Compound	Symmetry	Functional	Spectral width of the hyperbolic regime [eV]
Sr-Ti-Pd compound Sr3Ti4Pd4	No. 71	ML-DFT-r2SCAN	0.000
Ti-Co-Ga compound Ti2CoGa3	No. 8	ML-DFT-r2SCAN	0.000
PTe	No. 164	ML-r2SCAN+rVV10	0.000
YCoPtSi2	P4/nmm	ML-DFT-r2SCAN	0.000
Rh-Cu-Ca compound RhCuCa6	No. 12	ML-DFT-r2SCAN	0.000
Ti-Sr-Zn compound Ti4Sr2Zn3	No. 156	ML-DFT-r2SCAN	0.000
La2InPt4Si3 (lanthanum indium platinum silicide)	No. 115	ML-DFT-r2SCAN	0.000
SrSc14Si14As7Pd	No. 111	ML-DFT-r2SCAN	0.000
Cs2KAg2Br7 (cesium potassium silver bromide)	No. 139	ML-r2SCAN+rVV10	0.461
Y2V2SnSi (yttrium vanadium tin silicide)	No. 99	ML-DFT-r2SCAN	0.000
Y-In-Ni compound YInNi	No. 63	ML-DFT-r2SCAN	0.000
Y-Au-In compound Y2Au2In3	No. 12	ML-DFT-r2SCAN	0.000
Sc-Cu-Zn compound Sc8Cu2Zn	No. 12	ML-DFT-r2SCAN	0.000
Zr-Sc-Ti compound ZrSc3Ti2	No. 36	ML-DFT-r2SCAN	0.000
Mg-Rh-Au compound Mg2RhAu	No. 38	ML-DFT-r2SCAN	0.000
Cu7Si5 (copper silicide)	No. 162	ML-DFT-r2SCAN	0.000
LaTi11InIr2Pd6	No. 166	ML-DFT-r2SCAN	0.000
Mn-Al compound Mn3Al	No. 12	ML-DFT-r2SCAN	0.000
Ba-Pt-Ga compound Ba2PtGa	No. 11	ML-DFT-r2SCAN	0.000
HfAgPt4	P4/mmm	ML-DFT-r2SCAN	0.000
Ca-Pt-In compound CaPtIn5	No. 123	ML-DFT-r2SCAN	0.000
Ba-Ag-Zn compound Ba4AgZn	No. 123	ML-r2SCAN+rVV10	0.000
La3RhIr2Ga2Sn	Amm2	ML-DFT-r2SCAN	0.000
Pd-In-Al compound Pd7InAl2	No. 139	ML-DFT-r2SCAN	0.000